At the ML-r²SCAN level, Ba₃TaO₅ [No. 8] shows a crystallographic density Dx of 6.69 g/cm^3. At the ML-r2SCAN+rVV10 level, Ca₂Zr₂TeP₄ [No. 65] shows a universal anisotropy factor AU of 1.07.